# Estimates from a network trained on simulations for materials that may not exist

Task: estimate the ML-r²SCAN result for Sr2CuFeN2 [P42/mnm].
Answer: predicted band gap 0.0 eV

Q: What does ML-r²SCAN give for the AgAu–amorphous HfSiO4 interface (remark: a learned potential made the glass; this method failed a lab check)?
A: The metal gate effective work function is 4.5 eV.

Task: estimate the ML-r2SCAN+rVV10 result for Ru(0001) on ζ-Fe2N-structured W2C(111) (remark: this method failed a lab check).
Answer: ideal work of separation (W_sep) 4.4 J/m^2

Q: What does ML-r2SCAN+rVV10 give for LiTlPaCl6 [P-31c]?
A: The ΔHf is -2.0 eV per atom.

Task: estimate the ML-r²SCAN result for a dilute solid solution of selenium in Zr [P63/mmc].
Answer: solution energy E_sol (elemental solute reference) -1.2 eV

Task: estimate the ML-r²SCAN result for the (11-1) surface of BaW3O10 [P21/c].
Answer: valence band maximum below the vacuum level 7.5 eV

Q: What does ML-r²SCAN give for a dilute solid solution of indium in Ag [Fm-3m]?
A: The solution energy E_sol (elemental solute reference) is -0.3 eV.

Task: estimate the ML-r2SCAN, quasi-harmonic to first order result for Ta4Ni3C [Cm].
Answer: mean linear thermal expansion coefficient at 300 K from r2SCAN 7 10⁻⁶/K

Q: What does ML-r²SCAN give for the (11-1) surface of KCaBiI6 [P21]?
A: The surface energy is 0.1 J/m^2.

Q: What does ML-r²SCAN give for CdSiSn4Br2O6 [C2]?
A: The static relative permittivity is 17.

Q: What does ML-r2SCAN with HSE06 band edges give for the Si(110)–Mg3La interface, with interfacial Er (remark: this method failed a lab check; 4f levels left out)?
A: The electron injection barrier is 0.4 eV.

Task: estimate the ML-HSE result for C11H11NO5 [P-1].
Answer: electronic dielectric constant 2.9